# Approximate values from a learned model for possibly hypothetical materials (not calculations)

Calculations on CaHoGaO4 (calcium holmium gallium oxide) [Pnma] with ML-r2SCAN and HSE06 yield a clamped-ion dielectric permittivity ε(∞) of 3.28. Calculations on Ba5Ge4 [C2/m] with ML-r2SCAN yield an ωp of 1.10 eV. Calculations on LaAlO3/YLuO3 on La0.5Y0.5ScO3(001) with an ML model of a dielectric-dependent hybrid+SOC (remark: this method failed a lab check) yield a conduction-band edge of YLuO3 above that of LaAlO3 of 1.37 eV. With ML-r2SCAN, we obtain for Ta2P2Cu3 [R-3m] a shear modulus of 67 GPa. With ML-HSE06, we obtain for Nb_Sm in orthorhombic SmInO3 (remark: further charges may be stable; 4f levels left out) an acceptor ionization energy (-1/0) of 4.21 eV. Calculations on Ag3MnCr2Se6 [C2/m] with ML-r2SCAN yield a predicted bandgap of 0.00 eV. Calculations on intermetallic BaSr3Ir [Cmcm] with ML-r2SCAN+rVV10 yield a compression modulus of 16.1 GPa. With ML-r2SCAN, we obtain for intermetallic HfSc6Ta2Pd12 [I4/mmm] a shear modulus of 41.6 GPa.